Formula, Functional, Remark, Work of separation (WoS) [J m⁻²]
interface between Ca(111) and Ta-terminated ε-Fe2N-type Ta2N(0001), ML-r²SCAN+rVV10, this method failed a lab check, 2.43